Machine-learning estimates, not calculations

Calculations on diffusion of Si-site Li via Si vacancies in 3C-SiC (1+ charge state) with surrogate HSE06 hybrid DFT yield a migration barrier of 5.13 eV.

Calculations on diffusion of Be-site Ge via Be vacancies in wurtzite BeO (neutral charge state) with ML-HSE06 hybrid DFT yield a migration barrier of 2.4 eV.

With ML-predicted r2SCAN meta-GGA, we obtain for diffusion of N-site Re via N vacancies in WC-type TaN a migration barrier of 4.86 eV.

With ML-predicted HSE06 hybrid DFT, we obtain for Ti interstitial migration in zinc-blende ZnTe (3+ charge state) a migration barrier of 1.48 eV.

With surrogate r2SCAN meta-GGA, we obtain for Br interstitial migration in tetragonal SnO (1+ charge state) a migration barrier of 0.68 eV.

Calculations on diffusion of O-site As via O vacancies in tetragonal ZrO2 (1+ charge state) with surrogate r2SCAN meta-GGA yield a migration barrier of 2.23 eV.